Estimates, from a fitted model

For each compound: ML-estimated band gap energy [eV]; ML-estimated bulk modulus [GPa]
CuIn₀.₆₅Zn₀.₃₅Se₂, 1.15 59
Sr₂PdO₄, 1.26 120
Na₀.₂Li₀.₈RbO, 3.50 34
MgZn₂Hg₂S₅, 2.17 63
Pb₀.₄Ca₀.₃Ba₀.₀₁₅Sr₀.₂₈₅MoO₄, 3.50 73
F₃As, 6.23 9
Cd₃(OI)₂, 2.72 38
Ti₃Sb₂O₉, 2.79 90
Al₀.₁Ga₀.₉P, 2.28 90
MnNiTe₂, 0.38 49
Sr0.06Ca0.94La2Ti3O10, 3.40 150
ZnSe₀.₇S₀.₃, 2.82 69
palladium sulfite, 2.60 23
LiPrS₂, 2.87 53
NaSb(SO4)2, 4.60 27
EuCoO₃, 1.28 180
CsPbI₀.₁₉Br₂.₈₁, 2.31 15
Zn₀.₇Ca₀.₃O, 3.79 110
DyAu3Cl12, 2.29 14
Cu₄BiB₃O₁₀, 2.28 68
TiNb₃O₆, 0.46 170
Ge4P4Ru, 1.46 110
Al0.135Ga0.365In0.495Lu0.005P, 2.05 77
RbNbS₂O₇, 3.77 24